Surrogate-model predictions

We ran estimated r2SCAN+rVV10 on P4/mmm MnPt(110) on R-3m Sr2NBr(10-14) (remark: this method failed a lab check: work of separation) and found that its work of separation is 1.5 J/m².
When anti-ThCr2Si2-type Gd<sub>2</sub>BiO<sub>2</sub>(101) on top of monoclinic Nb<sub>2</sub>Se<sub>3</sub>(10-1) is calculated with estimated r2SCAN+rVV10, the work of separation is 0.9 J/m².
We ran estimated r2SCAN+rVV10 on MAX-phase Ti<sub>2</sub>AlN(0001) on top of AlB2-type YSi<sub>2</sub>(10-10) and found that its work of separation is 3.7 J/m².
When hexagonal LaCu<sub>2</sub>(10-11) on top of fcc Ni(111) is calculated with estimated r2SCAN+rVV10, the work of separation is 3.4 J/m².
When P63/mmc Mg(10-11) on Pbcn W2C(101) is calculated with estimated r2SCAN+rVV10, the work of separation is 3.1 J/m².
When antiperovskite Ti<sub>3</sub>InN(100) on top of tetragonal Ti<sub>2</sub>N(110) is calculated with estimated r2SCAN+rVV10, the work of separation is 4.1 J/m².
We ran estimated r2SCAN+rVV10 on Pm-3m BaZrO3(110) on Fd-3m Lu2Ti2O7(110) and found that its work of separation is 1.5 J/m².
When hexagonal ZnO(11-20) on top of monoclinic YTaO<sub>4</sub>(001) is calculated with estimated r2SCAN+rVV10, the work of separation is 2 J/m².
When antifluorite Be<sub>2</sub>C(111) on top of c-BN(100) is calculated with estimated r2SCAN+rVV10, the work of separation is 3.2 J/m².
We ran estimated r2SCAN+rVV10 on hexagonal Ti<sub>2</sub>AlC(0001) on top of orthorhombic MgB<sub>4</sub>(001) (remark: this method failed a lab check: work of separation) and found that its work of separation is 4.8 J/m².
When orthorhombic Y<sub>4</sub>C<sub>5</sub>(110) on top of rhombohedral LiPb(10-11) is calculated with estimated r2SCAN+rVV10, the work of separation is 1.4 J/m².
When cubic Pd<sub>3</sub>Sn(100) on top of trigonal MgBr<sub>2</sub>(0001) is calculated with estimated r2SCAN+rVV10 (remark: this method failed a lab check: work of separation), the work of separation is 0.5 J/m².